ML-r²SCAN predicts that Mg3Al8In4Pd15 (C2/m) has an elastic constant (C33) of 207 GPa.
ML-r2SCAN+rVV10 with HSE06 band edges gives a missing Si atom (V<sub>Si</sub>) in Cu<sub>2</sub>ZnSiTe<sub>3</sub>S (Cm, no. 8) (under the most favorable growth conditions for the defect) (remark: further charges may be stable) a formation energy with Fermi level at valence band top (charge +1) of 2.41 eV.
ML-r²SCAN predicts that NaSmUO<sub>5</sub> (P2<sub>1</sub>/c, no. 14) has a widest phonon gap of 18 cm-1.
ML-r²SCAN predicts that Zr<sub>2</sub>Cr<sub>2</sub>Te<sub>3</sub> (P1, no. 1) has a transverse sound speed of 2.19 km/s.